# Output of a DFT surrogate for real and hypothetical materials (not simulated directly)

Co3P2O8 (Cmc2_1); ML-r2SCAN+U; rate of change of the band gap with pressure: -13 meV/GPa
Na3AlReH3Se3O16 (P-1); ML-r2SCAN meta-GGA; rate of change of the band gap with pressure: -8 meV/GPa
Na4As3Sn3O12Br (P-43n); ML-r2SCAN meta-GGA; rate of change of the band gap with pressure: 10 meV/GPa
Tb2Cu(SeO4)2(TeO3)2 (P-1); ML-r2SCAN meta-GGA (remark: 4f levels left out); rate of change of the band gap with pressure: 15 meV/GPa
NaH2As3O9 (P-1); ML-r2SCAN meta-GGA; rate of change of the band gap with pressure: 52 meV/GPa
Na7BeI9 (C2); ML-r2SCAN+rVV10; rate of change of the band gap with pressure: 104 meV/GPa
C12H10Br2Ru5Pb (Cc); ML-r2SCAN+rVV10; rate of change of the band gap with pressure: -10 meV/GPa
Ba4Nd2Sr2O9 (P-4n2); ML-r2SCAN meta-GGA (remark: 4f levels left out); rate of change of the band gap with pressure: -9 meV/GPa
La2Nb3I9 (Pm); ML-r2SCAN+rVV10; rate of change of the band gap with pressure: -24 meV/GPa
SrGaSbO5 (C2/c); ML-r2SCAN meta-GGA; rate of change of the band gap with pressure: 77 meV/GPa
ZrPtO4 (I4_1/a); ML-r2SCAN meta-GGA; rate of change of the band gap with pressure: 12 meV/GPa
SrBe2Sn3Te6 (C2/m); ML-r2SCAN+rVV10; rate of change of the band gap with pressure: -82 meV/GPa
C20H12N2O8 (P-1); ML-r2SCAN+rVV10; rate of change of the band gap with pressure: -79 meV/GPa
CdAg2SnSe3S (P1); ML-r2SCAN+rVV10; rate of change of the band gap with pressure: 27 meV/GPa
MnSrAsO6 (C2/c); ML-r2SCAN+U; rate of change of the band gap with pressure: 6 meV/GPa
B18H17Cl2BrO5 (P1); ML-r2SCAN+rVV10; rate of change of the band gap with pressure: -63 meV/GPa
Zn3MoO6 (Pa-3); ML-r2SCAN meta-GGA; rate of change of the band gap with pressure: -5 meV/GPa
BaSr7Se8O24 (P2); ML-r2SCAN+U; rate of change of the band gap with pressure: -27 meV/GPa
Ge20H22CdN8O6 (P-1); ML-r2SCAN+rVV10; rate of change of the band gap with pressure: -102 meV/GPa
La2SnTe4 (C2/m); ML-r2SCAN+rVV10; rate of change of the band gap with pressure: -106 meV/GPa
AgBiCr2O8 (I-4m2); ML-r2SCAN meta-GGA; rate of change of the band gap with pressure: -62 meV/GPa
Rb2Ba6Sb5HO (I4/mcm); ML-r2SCAN+rVV10; rate of change of the band gap with pressure: -21 meV/GPa
Pb3Cr2TaO9 (Ama2); ML-r2SCAN+U; rate of change of the band gap with pressure: -9 meV/GPa
NH4CdCl3 (Pnma); ML-r2SCAN+rVV10; rate of change of the band gap with pressure: 48 meV/GPa
ordered Sr2CuW0.2Mo0.8O6 (C2/m); ML-r2SCAN+U; rate of change of the band gap with pressure: -12 meV/GPa
Nb2ZnF12 (P-1); ML-r2SCAN+U+rVV10; rate of change of the band gap with pressure: -41 meV/GPa
Rb4Ca(AsO4)2 (P21/c); ML-r2SCAN meta-GGA; rate of change of the band gap with pressure: 103 meV/GPa
CrBa2O7 (Pa-3); ML-r2SCAN+U; rate of change of the band gap with pressure: -3 meV/GPa
C5H4O2Co4 (P-1); ML-r2SCAN+rVV10; rate of change of the band gap with pressure: -14 meV/GPa
Sr5Sn2P6 (Pbam); ML-r2SCAN+rVV10; rate of change of the band gap with pressure: 21 meV/GPa
Ca2MnCeO6 (P21/c); ML-r2SCAN+U; rate of change of the band gap with pressure: 22 meV/GPa
LaAgSeO (R-3m); ML-r2SCAN+rVV10; rate of change of the band gap with pressure: 32 meV/GPa